Estimated by a model fitted to DFT

β-Ga2O3 in #12, diffusion of O-site Si via O vacancies, 2+ charge state
functional: surrogate DFT-r2SCAN
migration barrier: 2.38 eV

wurtzite GaN in #186, diffusion of interstitial I, 3+ charge state
functional: ML-estimated DFT-r2SCAN
migration barrier: 1.41 eV

monoclinic HfO2 in P21/c, Mg on Hf's site next to Na on Hf's site
functional: surrogate DFT-HSE06
remark: shallow levels aren't counted
(-1/0) CTL above the VBM: 0.86 eV

β-Si3N4, Mg atom occupying a Si lattice site complexed with a Li atom occupying a Si lattice site
functional: ML-predicted DFT-HSE06
remark: shallow levels aren't counted
(-5/-4) CTL below the CBM: 2.12 eV

InGaZnO4 in P2/m, Si on Zn's site next to Sn on In's site, an ordered alloy
functional: surrogate DFT-HSE06
binding energy (> 0 is attractive) for (Si_Zn–Sn_In)^{+3} formed from Si_Zn^{+2} + Sn_In^{+1}: -0.65 eV

cubic Cu2O in #224, O vacancy complexed with a Sc atom occupying a Cu lattice site
functional: ML-estimated DFT-HSE06
remark: shallow levels aren't counted
(+1/+2) CTL above the VBM: 0.94 eV

ceria (CeO2) in Fm-3m, Ga on Ce's site next to Nb on Ce's site
functional: ML-predicted DFT-HSE06
remark: shallow levels aren't counted
(0/+1) CTL above the VBM: 0.73 eV

corundum Al2O3 in #167, diffusion of Al-site W via Al vacancies, 2- charge state
functional: estimated DFT-HSE06
migration barrier: 2.94 eV

TaC in Fm-3m, Sn migration by the vacancy mechanism, rock-salt, on Ta's site, paired with a vacancy of Ta
functional: ML-DFT-r2SCAN
migration barrier: 4.74 eV

wurtzite ZnO in P63mc, S on O's site next to interstitial Fe
functional: estimated DFT-HSE06
remark: shallow levels aren't counted
(+1/+2) CTL above the VBM: 1.36 eV

α-quartz SiO2 in #154, vanadium interstitial complexed with a Ga atom occupying an O lattice site
functional: ML-estimated DFT-HSE06
binding energy (> 0 is attractive) for (Ga_O–vanadium_i)^{0} formed from Ga_O^{-1} + vanadium_i^{+1}: 2.64 eV

monoclinic ZrO2 in P21/c, Mg on Zr's site next to Se on O's site
functional: estimated DFT-HSE06
binding energy (> 0 is attractive) for (Mg_Zr–Se_O)^{0} formed from Mg_Zr^{-2} + Se_O^{+2}: 2.01 eV

C in Fd-3m, N on C's site next to Sc on C's site
functional: ML-DFT-HSE06
binding energy (> 0 is attractive) for (N_C–Sc_C)^{+1} formed from N_C^{+1} + Sc_C^{0}: 2.61 eV

2H-MoS2 in #194, Ga atom occupying a Mo lattice site complexed with a Ga atom occupying a Mo lattice site
functional: surrogate DFT-HSE06
binding energy (> 0 is attractive) for neutral defects: 0.62 eV

cubic Sc2O3 in Ia-3, C on O's site next to interstitial Cu
functional: surrogate DFT-HSE06
binding energy (> 0 is attractive) for (C_O–Cu_i)^{+7} formed from C_O^{+6} + Cu_i^{+1}: -0.69 eV

zircon-type HfSiO4, P atom occupying a Si lattice site complexed with a Fe atom occupying a Si lattice site
functional: surrogate DFT-HSE06
remark: shallow levels aren't counted
(+1/+2) CTL above the VBM: 0.83 eV

monoclinic ordered Hf0.5Zr0.5O2 in #7, F interstitial complexed with a Re atom occupying a Hf lattice site, ordered arrangement of the alloy atoms
functional: ML-estimated DFT-HSE06
binding energy (> 0 is attractive) for (Re_Hf–F_i)^{-1} formed from Re_Hf^{0} + F_i^{-1}: 0.1 eV

bixbyite In2O3, Na interstitial complexed with a Mo atom occupying an In lattice site
functional: surrogate DFT-HSE06
binding energy (> 0 is attractive) for (Mo_In–Na_i)^{+3} formed from Mo_In^{+2} + Na_i^{+1}: -0.66 eV

Si-I, N interstitial complexed with the Cu interstitial
functional: surrogate DFT-HSE06
remark: shallow levels aren't counted
(+1/+2) CTL above the VBM: 0.01 eV

rutile GeO2, Be interstitial complexed with an Al atom occupying a Ge lattice site
functional: ML-DFT-HSE06
binding energy (> 0 is attractive) for (Al_Ge–Be_i)^{+1} formed from Al_Ge^{-1} + Be_i^{+2}: 1.08 eV

hexagonal BN, Se atom occupying a N lattice site complexed with an Ag atom occupying a B lattice site
functional: surrogate DFT-HSE06
binding energy (> 0 is attractive) for n-type limit, E_F = E_c: 2.17 eV

periclase (MgO), Sn atom occupying a Mg lattice site complexed with a F atom occupying an O lattice site
functional: estimated DFT-HSE06
binding energy (> 0 is attractive) for neutral defects: 1.25 eV

rutile SnO2 in P42/mnm, Ga on Sn's site next to interstitial Mn
functional: surrogate DFT-HSE06
remark: shallow levels aren't counted
(+2/+3) CTL above the VBM: 0.72 eV

zinc-blende ZnSe in F-43m, interstitial K next to interstitial Na
functional: ML-DFT-HSE06
binding energy (> 0 is attractive) for E_F = E_v + E_g/2: -0.31 eV